# Predictions of a model fitted to DFT (not simulated directly)

With ML-r2SCAN+rVV10, we obtain for amorphous In14Sn7Te66Se13 (remark: a learned potential made the glass) a volumetric mass density of 5.76 g/cm³.

With ML-r2SCAN+rVV10, we obtain for amorphous AlOxNy (O:N = 65:35) (remark: a learned potential made the glass) a volumetric mass density of 3.10 g/cm³.